Estimates, from a fitted model

Columns: ML-estimated work function [eV]; ML-estimated thermal conductivity k [W/(cm K)]; ML-estimated bulk modulus B [gigapascals]; ML-estimated atomic volume Ω [Å³]
TiGe is 4.20 0.078 135 16.14
Be<sub>3</sub>BaO is 2.73 0.113 71 14.88
RbS8 is 4.55 0.0122 10.8 26.4
BiSbTeS2 is 5.25 0.0068 40.1 27.5
V<sub>2</sub>SiTe<sub>4</sub> is 4.72 0.0171 43.4 25.2
Cs<sub>3</sub>TeCl<sub>7</sub> is 4.76 0.00383 12.4 33.4
PdSeTeCl<sub>6</sub> is 5.64 0.0099 14.6 27.3
SiSe is 4.97 0.070 27.1 24.2
Sb<sub>2</sub>O is 4.76 0.0247 52 22.1
K2WI6 is 4.46 0.0067 13.0 39.0
TiCoO<sub>2</sub> is 4.19 0.085 178 10.55
SnNb2S6 is 5.10 0.0211 48.8 21.1
SrZr<sub>6</sub> is 3.14 0.118 68 25.4
RbBi<sub>2</sub>Sb<sub>4</sub> is 3.73 0.0335 23.7 35.7
Ca2SrAs2 is 3.20 0.0342 38.0 30.2
Tm<sub>4</sub>In<sub>3</sub>ClO<sub>10</sub> is 4.54 0.0310 149 14.03
AlGe<sub>6</sub> is 4.64 0.183 68 21.5
Li<sub>2</sub>Ni<sub>29</sub> is 4.73 1.12 179 11.02
Ca3PbS (Pm-3m) is 3.06 0.0124 46.6 28.2
Gd2Ni7Pd is 4.16 0.238 138 14.37
BaCoSeF is 3.53 0.0195 57 20.3
Bi1.86Sb0.14Te1.85Se1.15 (R-3m) is 5.08 0.0083 40.8 31.8
SrMg<sub>6</sub> is 3.20 0.340 31.7 27.3
La<sub>0.87</sub>Ca<sub>0.13</sub>B<sub>6</sub> is 2.66 0.73 170 10.26
tetragonal P<sub>5</sub>S<sub>2</sub> (I4/mmm, tetragonal) is 4.88 0.077 14.9 22.1
SnBi<sub>3</sub>P<sub>3</sub>Se<sub>7</sub>S<sub>3</sub> is 5.25 0.0063 33.5 26.2
K<sub>0.9</sub>Li<sub>0.1</sub> is 2.34 0.58 3.76 67.4
La0.35Sr0.65B6 is 2.56 0.315 167 10.24
Sr<sub>3</sub>Ni<sub>4</sub> is 2.59 0.183 40.0 24.8
P<sub>0.48</sub>N<sub>0.52</sub> is 4.92 0.476 67 12.62
Dy<sub>0.9</sub>La<sub>0.1</sub>O<sub>6.2</sub> is 5.51 0.0147 29.5 15.14
Li5SnCI3N2 is 4.36 0.0124 17.0 23.0